Values estimated by a neural network (not simulated directly).

Q: What does ML-HSE06 give for MnZrTe4 (C2/m)?
A: The estimated energy band gap is 0.00 eV.

Task: estimate the ML-r2SCAN with HSE06 band edges result for the MoB/CdZnTe2(001) interface (remark: this method failed a lab check).
Answer: electron injection barrier 0.89 eV

Task: estimate the ML-r2SCAN result for the Rh_Ru + Ru_Rh antisite pair in AgRhRuMn (F-43m, cubic) (charge: 0).
Answer: total energy change on exchanging the positions of two nearby atoms -0.32 eV

Q: What does ML-r2SCAN+U+rVV10 and HSE06 give for MgMn2O8 (P-3)?
A: The clamped-ion dielectric permittivity ε(∞) is 3.80.